# Learned estimates of DFT results

compound  symmetry  system  functional  remark  result
ThOS(001)/InGaAs₂(100) [zincblende (110)] interface  -  -  ML-r2SCAN+rVV10  this method failed a lab check  work of separation 0.57 J/m^2
Ge₁₆As₃₂Te₁₅Se₃₇ glass (at.%)  -  -  an ML model of a learned potential  -  density (d) 4.49 g/cm^3
face-centered cubic ruthenium  -  dilute Cr dopant  ML-r²SCAN  -  solution energy relative to the elemental solute -0.02 eV
NiSb on 4H-SiC(000-1)  -  -  ML-r2SCAN with HSE06 band edges  this method failed a lab check  Schottky barrier to the conduction band 1.52 eV
ZnS–HgₓZn₁₋ₓS (x = 0.125) heterointerface, strained to GaP (001)  -  -  ML-HSE06 + spin-orbit coupling  this method failed a lab check  CBO (Hg₀.₁₂₅Zn₀.₈₇₅S relative to ZnS) -0.40 eV
Sn(101)/Sb₂Te(0001) interface, fit 2  -  -  ML-r2SCAN+rVV10  this method failed a lab check  work of separation 0.53 J/m^2
SrCaSi(100)/CuBS₂(101) interface  -  -  ML-r2SCAN+rVV10  this method failed a lab check  work of separation 1.55 J/m^2
Al₀.₉Mg₀.₁O₁.₀₃₇N₀.₂₇₆ glass  -  -  ML-r²SCAN  a learned potential made the glass  low-frequency dielectric constant 9.0
Cd(0001)/RuO₂(101) interface  -  -  ML-r2SCAN+rVV10  this method failed a lab check  work of separation 1.25 J/m^2
CaCdVO₃Te  No. 11  Ca–Cd antisite pair, charge: 0  ML-r²SCAN  -  formation energy of a close antisite pair 0.92 eV
Sc₅SrSe₄  No. 166  -  ML-r²SCAN  -  predicted bandgap 0.00 eV
Sr₃Hf₂S₇  No. 62  -  ML-HSE06, on the structure from r2SCAN+rVV10  -  optical dielectric constant ε∞ calculated with HSE06 6.09